| Crystal | Space group | Case | Method | Remark | Result |
|---|---|---|---|---|---|
| trigonal GeScTe2 | P3m1 | - | ML-r²SCAN+rVV10, quasi-harmonic to first order | - | direction-averaged linear expansion coefficient αL(300 K) computed with the r2SCAN functional 13 10⁻⁶/K |
| tetragonal PtLaSi3 | I4mm | - | ML-PBEsol+SOC | - | ρ(300 K) 23 μΩ-cm |
| monoclinic NiLi4SeO6 | C2 | neutral V_Ni center, Ni-rich chemical potentials | ML-r²SCAN+U | - | formation energy E_f 4.4 eV |
| triclinic Cu2BaO2 | P-1 | - | ML-DFT (r2SCAN) | - | hole effective mass mh* 2.5 m_0 |
| NaNbO3/Ba0.5Pb0.5Hf0.25Ti0.75O3, coherently strained to (001)-oriented KNbO3 | - | - | an ML model of a dielectric-dependent hybrid+SOC | this method failed a lab check | valence band offset (NaNbO3 relative to Ba0.5Pb0.5Hf0.25Ti0.75O3) -0.6 eV |
| monoclinic CdAg2GeOSe3 | Cm | V_Ag center | ML-hybrid DFT (HSE06) | further charges may be stable | transition level ε(0/-1) measured from the VBM 0.1 eV |
| amorphous Ta46Nb38B7Pd9 | - | - | ML-DFT (r2SCAN) | a learned potential made the glass | mass density (ρ) 12.4 g/cc |
| trigonal Ta3Ti17LiH14O10 | P-3m1 | - | ML-DFT (r2SCAN) | - | predicted energy band gap 0.0 eV |
| Rb2GeSe4 | Pnma | neutral Se vacancy, Se-rich | ML-r²SCAN+rVV10 | - | formation energy E_f 0.8 eV |
| amorphous La90Si10 oxynitride with 10% N | - | - | ML-r²SCAN with HSE06's shift | a learned potential made the glass; this method failed a lab check | predicted Tauc gap 3.6 eV |
| a-Al16Ga12.6Ge9.5O61.9 | - | - | ML-r²SCAN+rVV10 | a learned potential made the glass | energy of formation -2.4 eV/atom |
| tetragonal Hf3PbO8 | P-42m | - | ML-DFT (r2SCAN) | - | bulk modulus K 184 GPa |
| trigonal Nb3Ti10Hf5Ge12(01-11) surface | P-3 | - | ML-DFT (r2SCAN) | - | WF 4.0 eV |
| rhombohedral Na2SiO6H6 | R-3 | - | ML-hybrid DFT (HSE06) | - | electronic dielectric constant 2.3 |
| Cd0.25Mg0.75S0.875Se0.125/Si0.3125Ge0.6875, coherently strained to (110)-oriented GaAs | - | - | ML-HSE06+SOC | this method failed a lab check | valence band offset (Cd0.25Mg0.75S0.875Se0.125 relative to Si0.3125Ge0.6875) -2.3 eV |
| amorphous silicon-tellurium-selenium (13 at.% Si, 65 at.% Te and 22 at.% Se) | - | - | ML-hybrid DFT (HSE06) | a learned potential made the glass | predicted electronic gap not counting tail states 1.5 eV |
| TbZn(100)/BAs(100) | - | - | ML-r²SCAN+rVV10 with HSE06 band edges | this method failed a lab check; 4f levels left out | n-SBH 1.2 eV |
| SrSn0.5Ti0.5O3/NaSbO3, coherently strained to (001)-oriented YAl0.25Lu0.75O3 | - | - | an ML model of a dielectric-dependent hybrid+SOC | this method failed a lab check | conduction band offset (NaSbO3 relative to SrSn0.5Ti0.5O3) -2.5 eV |
| hexagonal barium | P6_3/mmc | P at infinite dilution | ML-DFT (r2SCAN) | - | heat of solution with respect to the pure elemental solute -1.8 eV |
| tetragonal Au2MoO6C | P4_2/nnm | - | ML-DFT (r2SCAN) | - | bulk modulus K 30 GPa |
| rhombohedral CuBiP2Se6(0001) surface | R-3 | - | ML-r²SCAN+rVV10 | - | ionization energy 5.8 eV |
| amorphous As18Ga34Si10Te38 | - | - | an ML model of a learned potential | - | mass density (ρ) 4.9 g/cc |
| NiAl(110)/InTaO4(010) (wolframite type) interface | - | - | ML-r²SCAN+rVV10 | this method failed a lab check | reversible work per unit area to separate the interface into two free surfaces 1.5 J m-2 |
| KTa0.25Nb0.75O3/CaSnO3, coherently strained to (001)-oriented SrTiO3 | - | - | an ML model of a dielectric-dependent hybrid+SOC | this method failed a lab check | valence band offset (KTa0.25Nb0.75O3 relative to CaSnO3) 0.7 eV |